compound	space group	theory	shear modulus [GPa]
Ca2LuBiZn6	P21/c, #14	ML-DFT-r2SCAN	28
Rh24SnN23	C222, #21	ML-DFT-r2SCAN	111
La12Zn5Sn	P-6, #174	ML-DFT-r2SCAN	16
Cs6Gd3Y3Se4S8	P1	ML-r2SCAN+rVV10	23
Ag8CuCd3Sn4Se12O4	Cm, #8	ML-r2SCAN+rVV10	11
Mg30ZnNiO32	P4/mmm, #123	ML-r2SCAN+U	134
Ba12TiMo12O35	Pnma, #62	ML-DFT-r2SCAN	81
Ti2CoRuAg	Imm2, #44	ML-DFT-r2SCAN	59
Cd6Co3RuO12	R32, #155	ML-r2SCAN+U	50
Ba2LuHfHO5	P2	ML-DFT-r2SCAN	72
ordered In0.8Ga0.2	P-1, #2	ML-DFT-r2SCAN	7
Zr3TlTe	Cmcm, #63	ML-r2SCAN+rVV10	41
Fe2Si2Sb2IrPt	P1, #1	ML-DFT-r2SCAN	62
C20H14SSe	P-1	ML-r2SCAN+rVV10	4.9
Pt4Ge	P4/nmm	ML-DFT-r2SCAN	56
AlTa3O6	P63/mcm, #193	ML-DFT-r2SCAN	142